These calculated values have been blurred a little, so none is exact.

The approximate hybrid DFT (HSE06) data give the max. ETS over solute jumps for Be migration by the vacancy mechanism in CaF2 (Fm-3m, fluorite-type, on Ca's site, paired with a vacancy of Ca, charge -2) as 1.24 eV.
Evaluating the max. ETS over solute jumps for Cu migration by the vacancy mechanism in NiSi2 (Fm-3m, fluorite-type, on Ni's site, paired with a vacancy of Ni) (remark: In r2SCAN the search met a form with two or more host atoms on other elements' sites, 2.9 eV under the path's top) with approximate DFT (r2SCAN) gives about 2.5 eV.
The table lists the approximate DFT (r2SCAN) max. ETS over solute jumps for vacancy-assisted diffusion of substitutional zinc on titanium sites in cubic titanium monocarbide (Fm-3m, No. 225, rock-salt) (remark: The search reached its limit of time before it had tried every likely hop, so a lower path is likelier than usual; The C atoms round a vacancy of Ti can bond to each other in many ways, of which a search meets only some) as 4.4 eV.
Estimated max. ETS over solute jumps for vacancy-assisted diffusion of substitutional nitrogen on carbon sites in cubic titanium monocarbide (Fm-3m, No. 225, rock-salt) (approximate DFT (r2SCAN)): 3.86 eV.
